Rough figures, taken from calculations and perturbed at random

Formula	Space group	Case	Functional	Remark	Result
cubic Sc2O3	Ia-3	Mg on Sc's site next to Mg on Sc's site	approximate HSE06	-	(0/-2) CTL above the VBM 1.55 eV
bulk 2H-MoS<sub>2</sub>	P6<sub>3</sub>/mmc, #194	W interstitial migration, net charge 0, unpaired electrons: 2	approximate r2SCAN	r2SCAN's barrier changed by +0.12 eV from the smaller supercell to the larger, so it may not be converged in the cell's size; In r2SCAN a form with the displaced host atom further from the guest, or the host further rearranged, lies up to 0.1 eV below the lowest compact form	migration barrier in the (0 0 1) plane 1.15 eV
zinc-blende ZnTe	F-43m, #216	Zr interstitial migration, singly positive, unpaired electrons: 3	approximate r2SCAN	The search reached its limit of time before it had tried every likely hop, so a lower path is likelier than usual; If the spin changes on the way, to 1 unpaired electrons, the barrier in r2SCAN could be as low as 1.38 eV	migration barrier for 3D percolation 2.05 eV
zinc-blende BAs	F-43m, #216	Ta interstitial migration, singly positive	approximate r2SCAN	-	migration barrier for 3D percolation 2.89 eV
c-In<sub>2</sub>O<sub>3</sub>	-	(Al<sub>In</sub>–Mo<sub>In</sub>) defect complex	approximate HSE06	-	(+2/+1) CTL above the VBM 2.08 eV
GaAs	F-43m	Na migration by the interstitial mechanism, zinc-blende, charge +1	approximate r2SCAN	-	migration barrier for 3D percolation 1.1 eV
cubic Y2O3	Ia-3	vacancy of Y next to interstitial H	approximate HSE06	-	pairing energy (E<sub>F</sub> at midgap, positive means attraction) 1.86 eV
fluorite-type NiSi<sub>2</sub>	Fm-3m, #225	B interstitial migration	approximate r2SCAN	-	migration energy barrier E<sub>mig</sub> (for transport at least along [1 0 0]) 0.04 eV
beta-Si<sub>3</sub>N<sub>4</sub>	-	(C<sub>N</sub>–V<sub>N</sub>) defect complex	approximate HSE06	-	(+2/0) CTL above the VBM 1.11 eV
Si-I	-	(C<sub>Si</sub>–Pt<sub>Si</sub>) defect complex	approximate HSE06	-	pairing energy (E<sub>F</sub> at the VBM, positive means attraction) 0.28 eV
zinc-blende AlAs	F-43m	Be on Al's site next to Te on As's site	approximate HSE06	-	pairing energy (neutral pair from neutral constituents, positive means attraction) 2.89 eV
HfSiO<sub>4</sub>	I4<sub>1</sub>/amd, #141	(B<sub>Si</sub>–Si<sub>Hf</sub>) defect complex	approximate HSE06	-	(0/-1) CTL above the VBM 1.46 eV
rhombohedral LaAlO<sub>3</sub>	R-3c, #167	migration of the F<sub>O</sub>–V<sub>O</sub> pair, singly positive	approximate r2SCAN	At the highest saddle the closed shell isn't the lowest electronic state	migration barrier for 3D percolation 3.01 eV
wurtzite GaN	-	(C<sub>Ga</sub>–N<sub>i</sub>) defect complex	approximate HSE06	-	pairing energy (C<sub>Ga</sub> (q = +1) + N<sub>i</sub> (q = +1) → (C<sub>Ga</sub>–N<sub>i</sub>) (q = +2), positive means attraction) 1.78 eV
HfZrO<sub>4</sub>	Pc, #7	(La<sub>Hf</sub>–Si<sub>Hf</sub>) defect complex, alloy in an ordered configuration	approximate HSE06	-	pairing energy (neutral pair from neutral constituents, positive means attraction) 1.2 eV
sapphire (Al<sub>2</sub>O<sub>3</sub>)	-	(Ca<sub>Al</sub>–Ge<sub>Al</sub>) defect complex	approximate HSE06	some electrons of Ca_Al–Ge_Al(-3) may be the host's own	pairing energy (Ca<sub>Al</sub> (q = -1) + Ge<sub>Al</sub> (q = -2) → (Ca<sub>Al</sub>–Ge<sub>Al</sub>) (q = -3), positive means attraction) -0.61 eV
wurtzite AlN	-	Ti<sub>Al</sub>	approximate HSE06	-	(+1/0) CTL above the VBM 3.43 eV
4H-SiC	-	(N<sub>C</sub>–P<sub>C</sub>) defect complex	approximate HSE06	-	pairing energy (N<sub>C</sub> (q = +1) + P<sub>C</sub> (q = +1) + e⁻ → (N<sub>C</sub>–P<sub>C</sub>) (q = +1), positive means attraction) -0.15 eV
low quartz (SiO<sub>2</sub>)	-	(B<sub>Si</sub>–C<sub>O</sub>) defect complex	approximate HSE06	B_Si–C_O(+3) may not be converged; the host may rearrange around B_Si–C_O(+3)	(+3/+1) CTL below the CBM 6.37 eV
diamond (C)	-	(B<sub>C</sub>–O<sub>C</sub>) defect complex	approximate HSE06	-	pairing energy (B<sub>C</sub> (q = -1) + O<sub>C</sub> (q = +1) → (B<sub>C</sub>–O<sub>C</sub>) (q = 0), positive means attraction) 2.84 eV
HfO2	Pca21	Lu on Hf's site	approximate HSE06	the host may rearrange around Lu_Hf(+1)	(+1/0) CTL above the VBM 0.19 eV
InGaZnO<sub>4</sub>	P2/m, #10	(Li<sub>Zn</sub>–V<sub>O</sub>) defect complex, alloy in an ordered configuration	approximate HSE06	-	pairing energy (neutral pair from neutral constituents, positive means attraction) 2.56 eV
alpha-quartz GeO<sub>2</sub>	P3<sub>1</sub>21, #152	(Hf<sub>Ge</sub>–V<sub>Ge</sub>) defect complex	approximate HSE06	the host may rearrange around Hf_Ge–v_Ge(+1)	(+1/0) CTL above the VBM 0.55 eV
monoclinic ZrO<sub>2</sub>	P2<sub>1</sub>/c, #14	(Si<sub>Zr</sub>–Ta<sub>Zr</sub>) defect complex	approximate HSE06	-	pairing energy (Si<sub>Zr</sub> (q = -1) + Ta<sub>Zr</sub> (q = 0) → (Si<sub>Zr</sub>–Ta<sub>Zr</sub>) (q = -1), positive means attraction) 0.56 eV